Machine-learning estimates, not calculations

trigonal La₂O₃(01-11) covered by Fe(110) by ML-r2SCAN+rVV10 (remark: this method failed a lab check: work of separation) => interfacial work of separation 1.43 J/m^2
Ni₂Si(100) covered by Li(110) by ML-r2SCAN+rVV10 => interfacial work of separation 2.31 J/m^2
monoclinic Ga₂O₃(100) covered by CdSnP₂(100) by ML-r2SCAN+rVV10 => interfacial work of separation 0.32 J/m^2
Mo₃Ge(100) covered by Hf(0001) by ML-r2SCAN+rVV10 => interfacial work of separation 4.37 J/m^2